Properties predicted by machine learning (not calculations)

Within ML-HSE06+SOC, In0.5625Ga0.4375As/In0.25Ga0.75As on In0.77Ga0.23As(001) (remark: this method failed a lab check) is found to have a conduction band lineup (second layer measured from the first layer) of 0.06 eV. Within ML-DFT (r2SCAN), the (112) surface of Sr2Rh4As3 [I-4m2] is found to have a workfunction of 3.76 eV. Be15CoO16 [Cm, no. 8] was studied in ML-DFT (r2SCAN), where its electronic dielectric constant equals 3.19. Within ML-r2SCAN and r2SCAN+rVV10, LiB5H3O2N4·2H2O [P1, no. 1] is found to have a static dielectric constant ε0 of 4.52. Ge0.54Te0.46 glass was studied in ML-r2SCAN+rVV10 (remark: a learned potential made the glass), where its ΔEf equals 0.09 eV/atom. Mg17Sc2V7Mo7N39 [P1, no. 1] was studied in ML-DFT (r2SCAN) (remark: without LO-TO splitting), where its maximum zone-center phonon frequency (no LO-TO splitting) equals 953 cm-1. B0.72Ta0.17Hf0.11 glass was studied in ML-DFT (r2SCAN) (remark: a learned potential made the glass; the modulus is about 15% above a fully relaxed glass's), where its Young's modulus of elasticity equals 267 GPa. a cubic Mg2Sn(110)/orthorhombic K2SO4(001) junction was studied in ML-r2SCAN+rVV10 with HSE06 band edges, where its valence band lineup (film measured from the substrate) equals 5.40 eV.